{"formula": "monoclinic YScSe₃", "sg": "C2/m", "case": "Mg_Sc center, at the allowed chemical potentials that minimize its formation energy", "xc": "ML-r²SCAN+rVV10 with HSE06 band edges", "remark": "further charges may be stable", "formation energy with Fermi level in mid gap [eV]": 0.28}
{"formula": "β-AlGaO₃/β-(Al₀.₇₅Ga₀.₂₅)₂O₃ heterojunction on a (001) β-Ga₂O₃ substrate", "xc": "an ML model of a dielectric-dependent hybrid with spin–orbit coupling", "remark": "this method failed a lab check", "electron barrier from the first layer into the second [eV]": 0.37}
{"formula": "amorphous Si84Ba6Al5B5 oxynitride with 43% N", "xc": "ML-r²SCAN with HSE06's shift", "remark": "a learned potential made the glass; this method failed a lab check", "estimated Tauc gap [eV]": 5.15}
{"formula": "trigonal Be₂BAsSeTe", "sg": "P3m1", "xc": "ML-DFT-r2SCAN", "electronic permittivity by r2SCAN": 7.62}